Surrogate-model predictions

monoclinic HfO2, Lu-on-Hf substitution next to Li at a site normally held by Hf by ML-predicted HSE06 -> binding energy for Li_Hf(0) + Lu_Hf(-1) → Li_Hf–Lu_Hf(-1) 0.51 eV